Surrogate-model predictions for materials that may not exist (not calculations).

Calculations on C8H8ClIO (P21/c, #14) with ML-r2SCAN+rVV10 yield a shear modulus of 5 GPa.